Machine-learning estimates, not calculations

Formula	Theory	Remark	Ideal work of separation (W_sep) [J m⁻²]
P6_3/mmc rhodium monotelluride (10-10) deposited on Pca2_1 hafnium oxide (110)	ML-r2SCAN+rVV10	this method failed a lab check: work of separation	0.52
Cmcm Zr3AlN(001) deposited on Fm-3m cadmium fluoride (111)	ML-r2SCAN+rVV10	this method failed a lab check: work of separation	2.21
P6_3/mmc ZrNi3(0001) deposited on P-3m1 Ba5Nb4O15(0001)	ML-r2SCAN+rVV10	this method failed a lab check: work of separation	1.06
R-3m Bi(0001) on Pbca ZnSb(010)	ML-r2SCAN+rVV10	this method failed a lab check: work of separation	0.41
Fm-3m terbium arsenide (100) deposited on Fm-3m Co2MnSi(110)	ML-r2SCAN+rVV10	-	2.06
Fd-3m LiZn(110) deposited on R-3m HgIn(01-12)	ML-r2SCAN+rVV10	-	1.56
Fm-3m aluminum(110) deposited on R-3m barium hexafluoronickelate(IV) (10-10)	ML-r2SCAN+rVV10	this method failed a lab check: work of separation	2.43
Pm-3m HoHg(100) deposited on C2/m Ni3Sn4(001)	ML-r2SCAN+rVV10	-	2.76
P6_3/mmc zinc(0001) deposited on I4_1/amd tin(101)	ML-r2SCAN+rVV10	-	0.94
P6_3/mcm Hf5Ge3(10-11) deposited on Fm-3m thorium dioxide (110)	ML-r2SCAN+rVV10	this method failed a lab check: work of separation	1.72
Fd-3m ZrW2(100) deposited on Fm-3m lithium selenide (111)	ML-r2SCAN+rVV10	this method failed a lab check: work of separation	1.5
P-62m tantalum nitride (10-10) deposited on I4/mmm Gd2BiO2(001)	ML-r2SCAN+rVV10	-	3.23
Cmcm scandium monosilicide (001) deposited on P4_12_12 Ti5Si4(001)	ML-r2SCAN+rVV10	-	2.71
R-3 MgPdF6(01-12) deposited on P-3m1 MgO2H2(0001)	ML-r2SCAN+rVV10	-	0.64
I4_1/amd yttrium phosphate (100) deposited on P6_3/mmc Al5C3N(0001)	ML-r2SCAN+rVV10	-	0.98
P4/mmm TaRu(110) deposited on I4/mmm OsAl2(001)	ML-r2SCAN+rVV10	this method failed a lab check: work of separation	3.84